Machine-learning estimates, not calculations

formula & symmetry & system & method & remark & result \\
\hline
monoclinic HfO2 & P21/c & La_Hf-Mo_Hf pair & ML-estimated HSE06 & - & binding energy in the neutral charge state 2.89 eV \\
4H-SiC & - & C on Si's site next to interstitial K & surrogate HSE06 & - & binding energy for all-neutral constituents 0.49 eV \\
silicon & - & Ti on Si's site next to interstitial O & ML-predicted HSE06 & - & fixed-charge binding energy (q = 0) 0.36 eV \\
α-Al2O3 & - & tin replacing an aluminum atom paired with an extra, interstitial lithium atom & ML-HSE06 & shallow levels aren't counted & 0/-2 thermodynamic level below the CBM 0.59 eV \\